{"compound": "TiO", "space_group": "Pm-3m", "method": "ML-PBEsol with spin–orbit coupling", "resistivity ρ at 300 K [μΩ-cm]": 39.1}